Surrogate-model predictions for known or invented materials (not first-principles results).

[ML-r²SCAN] SrIrAl6 (space group P4/mmm): imaginary part of the dielectric constant due to interband transitions at 3 eV = 15.0
[ML-r²SCAN] Ba2NiSnGa6 (space group R-3m): imaginary part of the dielectric constant due to interband transitions at 3 eV = 14.4
[ML-r²SCAN] Mg3Ta4As7W5 (space group R3m): imaginary part of the dielectric constant due to interband transitions at 3 eV = 17.8
[ML-r²SCAN] TiThH (space group Cmcm): imaginary part of the dielectric constant due to interband transitions at 3 eV = 11.5
[ML-r²SCAN] Dy4PtCd (space group P4/m): imaginary part of the dielectric constant due to interband transitions at 3 eV = 9.3
[ML-r²SCAN] ZrNb3Si4Ru4C2 (space group C2/m): imaginary part of the dielectric constant due to interband transitions at 3 eV = 18.5
[ML-r²SCAN] Mg3Sc11In5Ni4 (space group P4mm): imaginary part of the dielectric constant due to interband transitions at 3 eV = 13.3
[ML-r2SCAN+rVV10] Ti3Cu2Sb4 (space group C2/m): imaginary part of the dielectric constant due to interband transitions at 3 eV = 17.3
[ML-r²SCAN] Pd5Ga6 (space group Immm): imaginary part of the dielectric constant due to interband transitions at 3 eV = 10.0
[ML-r²SCAN] Ni2OsSe4 (space group P-1): imaginary part of the dielectric constant due to interband transitions at 3 eV = 10.5
[ML-r²SCAN] Sm3AlC (space group Pm-3m): imaginary part of the dielectric constant due to interband transitions at 3 eV = 13.7
[ML-r²SCAN] HfGa14Cu (space group P4/mmm): imaginary part of the dielectric constant due to interband transitions at 3 eV = 11.7